ML estimates for known or invented materials:

## bismuth in hexagonal close-packed cobalt at 700 K
ML-DFT (r2SCAN) results
free energy change per solute atom on segregation from the bulk to grain boundaries: -0.95 eV

## oxygen in hexagonal close-packed cobalt at 850 K
ML-DFT (r2SCAN) results
free energy change per solute atom on segregation from the bulk to grain boundaries: -0.85 eV

## magnesium in copper at 600 K
ML-DFT (r2SCAN) results
free energy change per solute atom on segregation from the bulk to grain boundaries: -0.46 eV

## gold in aluminum at 650 K
ML-DFT (r2SCAN) results
free energy change per solute atom on segregation from the bulk to grain boundaries: -0.44 eV

## ruthenium in tantalum at 900 K
ML-DFT (r2SCAN) results
free energy change per solute atom on segregation from the bulk to grain boundaries: -0.43 eV

## phosphorus in cobalt at 550 K
ML-DFT (r2SCAN) results
free energy change per solute atom on segregation from the bulk to grain boundaries: -0.88 eV

## palladium in ruthenium at 500 K
ML-DFT (r2SCAN) results
free energy change per solute atom on segregation from the bulk to grain boundaries: -0.39 eV

## mercury in hexagonal close-packed cobalt at 850 K
ML-DFT (r2SCAN) results
free energy change per solute atom on segregation from the bulk to grain boundaries: -0.62 eV